Predictions of a model fitted to DFT for real and hypothetical materials:

[ML-r²SCAN] neodymium phosphide (NdP₄) [P2₁/c], at T = 300 K: c-axis lattice thermal conductivity = 5.3 W/m-K
[ML-r²SCAN] SrCr4S7 [P21/c], at 300 K: c-axis lattice thermal conductivity = 1.29 W/m-K
[ML-r²SCAN] cadmium neodymium indium sulfide (CdNdInS₄) [P2₁/c], at T = 300 K: c-axis lattice thermal conductivity = 1.26 W/m-K
[ML-r²SCAN] strontium platinum oxide (Sr₅Pt₂O₉) [P321], at T = 300 K: c-axis lattice thermal conductivity = 2.93 W/m-K
[ML-r²SCAN+U] Y₃LuAlBi₃O₁₂ [C2/m], at T = 300 K: c-axis lattice thermal conductivity = 1.90 W/m-K
[ML-r²SCAN] Li2CN2 [I4/mmm], at 300 K: c-axis lattice thermal conductivity = 15.2 W/m-K
[ML-r²SCAN] Sb₂(HPO₃)₃ [P-1], at T = 300 K: c-axis lattice thermal conductivity = 1.14 W/m-K
[ML-r²SCAN] zinc beryllium telluride (ZnBeTe₂) [I-42d], at T = 300 K: c-axis lattice thermal conductivity = 17.1 W/m-K
[ML-r²SCAN+U] CeH₂CAs₂O₆ [C2/m], at T = 300 K: c-axis lattice thermal conductivity = 2.81 W/m-K
[ML-r²SCAN] TlMnO4 [I41/a], at 300 K: c-axis lattice thermal conductivity = 1.00 W/m-K
[ML-r²SCAN+U] neodymium scandium oxide (Nd₃ScO₆) [Cmc2₁], at T = 300 K: c-axis lattice thermal conductivity = 4.6 W/m-K
[ML-r²SCAN+rVV10] Ba3AlO4Cl [P31], at 300 K: c-axis lattice thermal conductivity = 1.18 W/m-K